At room temperature the ML-estimated fundamental band gap of CsEr1.96Gd0.04Ag3Te5 is approximately 1.08 eV.
One useful number: ScH3 (scandium trihydride) has an ML-estimated band-gap energy of 2.4 eV.
CuLiRb2Br5 — ML-estimated energy gap: 1.2 eV
The ML-estimated energy gap of YH0.2S0.04O1.36 is 4.73 eV at ambient temperature.
For Ag3Cd6Al3Sb4Te18, the room-temperature ML-estimated band gap is 1.21 eV.
In the case of Pt2AgKSe5, the room-temperature ML-estimated energy gap is 2.01 eV.
Cr3Mg2DyS8 has an ML-estimated band-gap energy of approximately 1.54 eV.
CsVCu2S4's ML-estimated band gap is 1.61 eV.
NaInTe2O8 (room temperature) — ML-estimated bandgap: 5.11 eV
Li2MnH9 is known to have a room-temperature ML-estimated fundamental gap of 3.23 electron volts.
The room-temperature ML-estimated fundamental gap of Y4MoO9 is 3.39 electron-volts.
Example 2.3. As0.16P0.84 has an ML-estimated band gap of 0.12 electron volts.